crystal & space group & system & theory & remark & result \\
\hline
Sr2Ag2SeTeF2 & P4mm & Ag migration by the vacancy mechanism, charge: 1, path: the easiest & ML-HSE06 on a learned potential's paths & - & migration energy barrier 0.05 eV \\
Ba$_6$GaN$_5$ & P6$_3$/mcm & neutral missing N atom, N-rich & ML-r²SCAN & - & energy of formation 0.58 eV \\
1L-BiOI contacted by Ca$_2$N & - & - & ML-r2SCAN+rVV10 with HSE06 band edges & this method failed a lab check & electron Schottky barrier -0.73 eV \\
TlIn$_3$O$_6$ & P2$_1$/m & at 300 K & ML-r²SCAN & - & lattice thermal conductivity κ$_l$ in the absence of isotopic disorder 3.8 W/m-K \\
Rb$_2$PbO$_2$ & P$\bar{1}$ & (01$\bar{1}$) surface plane & ML-r²SCAN & - & E$_{vac}$ − E$_{VBM}$ 3.22 eV \\
Rb$_3$K$_2$ReO$_6$ & C2/m & - & ML-HSE & - & predicted energy gap 3.68 eV \\
Na$_2$LaScTe$_4$ & P2/m & (001) surface plane, from the bulk band edges & ML-r²SCAN & - & E$_{vac}$ − E$_{VBM}$ 3.26 eV \\
KTa$_x$Nb$_{1-x}$O$_3$ (x = 0.25)/AgSbO$_3$ heterostructure grown on NdScO$_3$(001) & - & - & an ML model of a dielectric-dependent hybrid with spin–orbit coupling & this method failed a lab check & CBO (AgSbO$_3$ relative to KTa$_{0.25}$Nb$_{0.75}$O$_3$) -1.40 eV \\
Ca$_4$P$_6$ON$_{12}$ & I$\bar{4}$3m & (110) surface plane, from the bulk band edges & ML-r²SCAN & - & E$_{vac}$ − E$_{VBM}$ 5.53 eV \\
K (110)/fluorite-type ThO$_2$ (110) interface & - & - & ML-r2SCAN+rVV10 & this method failed a lab check & work of separation 0.59 J m⁻² \\
Tb$_4$CdSe$_2$ & R$\bar{3}$m & (0001) surface plane & ML-RPBE & - & nitrogen adsorption energy calculated with the RPBE functional -2.62 eV \\
K2O & Fm-3m & - & ML-HSE & - & electronic contribution to the dielectric constant 2.75 \\